Output of a DFT surrogate for materials that may not exist:

[ML-r2SCAN+rVV10] amorphous Sb oxide (remark: a learned potential made the glass): dens. = 5.7 g/cm^3